Ag₂PdS₂ [No. 71]; ML-r2SCAN shifted to the HSE06 gap; threshold energy for direct absorption of 10 per micrometer: 1.99 eV